Estimates for ideal, clean interfaces

Formula & Method & Remark & Work of separation [J/m²] \\
\hline
film of Cu$_{2}$SnS$_{3}$ (010) [Cc] on K$_{2}$Pt (110) [Fm-3m] & ML-r2SCAN+rVV10 & - & 1.23 \\
film of Re (10-10) [P6$_{3}$/mmc] on Sr$_{2}$TiO$_{4}$ (001) [I4/mmm] & ML-r2SCAN+rVV10 & this method failed a lab check: work of separation & 1.34 \\